orthorhombic TmTlO3(021) surface in Pnma, no. 62 / ML-r²SCAN+rVV10 / surface energy: 1.29 J/m²
tetragonal Hg2Bi6O8Se3(112) surface in P-4m2, no. 115 / ML-r²SCAN+rVV10 / surface energy: 0.57 J/m²
tetragonal CaHgAl4(101) surface in I4/mmm, no. 139 / ML-DFT (r2SCAN) / surface energy: 0.79 J/m²
tetragonal AgCu2PS4(102) surface in I-42m, no. 121 / ML-DFT (r2SCAN) / surface energy: 0.37 J/m²
monoclinic Fe4Ga2O9(31-1) surface in C2/c, no. 15 / ML-DFT (r2SCAN) / surface energy: 1.22 J/m²
monoclinic Cu6MnBi2(10-1) surface in P21/c, no. 14 / ML-DFT (r2SCAN) / surface energy: 0.67 J/m²
HgAu2BiSe3Po in Cm, (221) surface / ML-r²SCAN+rVV10 / surface energy: 0.39 J/m²
H4IBrO in P-1, (110) surface / ML-DFT (r2SCAN) / surface energy: 0.09 J/m²